Estimated by a model fitted to DFT

ML-estimated HSE06 run on monoclinic ZrO2 in P21/c, F on O's site next to interstitial Be (remark: shallow levels aren't counted) finished: transition level ε(+/-) measured from the VBM = 4.84 eV
ML-HSE06 run on 4H-SiC in P6_3mc, complex formed by a Cl atom occupying a Si lattice site and interstitial Na (remark: shallow levels aren't counted) finished: transition level ε(3+/2+) measured from the VBM = 0.59 eV
estimated HSE06 run on HfO2 in Pca21, Ta on Hf's site next to W on Hf's site (remark: shallow levels aren't counted) finished: transition level ε(4-/5-) measured from the VBM = 5.62 eV
ML-r²SCAN run on zircon-type ZrSiO4 in I4_1/amd, N hopping between interstitial positions, 1+ charge state finished: migration barrier = 1.87 eV
ML-predicted HSE06 run on HfZrO4 in Pc, complex formed by a P atom occupying an O lattice site and an O monovacancy, an ordered alloy finished: Eb (neutral defects, positive = bound) = 2.29 eV
ML-HSE06 run on periclase (MgO), complex formed by a F atom occupying an O lattice site and a Zr atom occupying a Mg lattice site (remark: shallow levels aren't counted) finished: transition level ε(2+/+) measured from the VBM = 4.74 eV
surrogate r²SCAN run on α-quartz SiO2 in P3_221, Bi hopping between interstitial positions, neutral charge state finished: migration barrier = 0.58 eV
ML-predicted HSE06 run on theta-Al2O3, complex formed by a S atom occupying an O lattice site and a Zr atom occupying an Al lattice site (remark: shallow levels aren't counted) finished: transition level ε(0/-) measured from the VBM = 5.59 eV
ML-predicted HSE06 run on hexagonal La2O3, complex formed by antisite O on the La sublattice and a S atom occupying an O lattice site (remark: shallow levels aren't counted) finished: transition level ε(+/-) measured down from the CBM = 2.62 eV
ML-HSE06 run on h-BN, complex formed by an As atom occupying a B lattice site and interstitial Li (remark: shallow levels aren't counted) finished: transition level ε(+/-) measured down from the CBM = 1.79 eV
ML-predicted HSE06 run on Si-I, complex formed by substitutional N and interstitial Mn finished: Eb (neutral defects, positive = bound) = 2.29 eV
surrogate HSE06 run on monoclinic Ga2O3, complex formed by a Cl atom occupying an O lattice site and a Li atom occupying a Ga lattice site (remark: shallow levels aren't counted) finished: transition level ε(+/0) measured from the VBM = 1.15 eV
ML-estimated HSE06 run on cubic BAs in F-43m, complex formed by a Se atom occupying an As lattice site and an Y atom occupying a B lattice site (remark: shallow levels aren't counted) finished: transition level ε(+/-) measured from the VBM = 1.71 eV
surrogate HSE06 run on cubic diamond (C), complex formed by substitutional Ni and substitutional O finished: Eb (neutral defects, positive = bound) = 4.71 eV
ML-HSE06 run on diamond-cubic Ge in Fd-3m, La on Ge's site next to Sb on Ge's site finished: Eb (neutral defects, positive = bound) = 1.05 eV
ML-predicted r²SCAN run on zinc-blende ZnS in F-43m, Co hopping between interstitial positions, 3+ charge state finished: migration barrier = 0.97 eV
ML-estimated HSE06 run on w-AlN, complex formed by a Fe atom occupying an Al lattice site and a Fe atom occupying an Al lattice site finished: Eb (Fe_{Al}′ + Fe_{Al}× ⇌ (Fe_{Al}-Fe_{Al})′, positive = bound) = 0.28 eV
surrogate r²SCAN run on ZnSe in F-43m, Ta migration by the interstitial mechanism, zinc-blende, charge +3 finished: migration barrier = 1.32 eV
surrogate r²SCAN run on zinc-blende AlAs in F-43m, Br hopping between interstitial positions, 1+ charge state finished: migration barrier = 1.3 eV
ML-estimated HSE06 run on zinc-blende GaP in F-43m, Se on P's site next to interstitial Fe finished: Eb (Se_{P}• + Fe_{i}× ⇌ (Se_{P}-Fe_{i})•, positive = bound) = 0.04 eV
ML-predicted HSE06 run on rutile SnO2 in P4_2/mnm, vanadium hopping between interstitial positions, 5+ charge state finished: migration barrier = 0.76 eV
ML-HSE06 run on bixbyite Y2O3 in Ia-3, Cd hopping between interstitial positions, 2+ charge state finished: migration barrier = 0.99 eV
surrogate r²SCAN run on NiSi2 in Fm-3m, In migration by the vacancy mechanism, fluorite-type, on Si's site, paired with a vacancy of Si finished: migration barrier = 1.97 eV
estimated HSE06 run on cubic GaAs, complex formed by a Mg atom occupying a Ga lattice site and a Mg atom occupying a Ga lattice site finished: Eb (Mg_{Ga}′ + Mg_{Ga}′ ⇌ (Mg_{Ga}-Mg_{Ga})′′, positive = bound) = -0.32 eV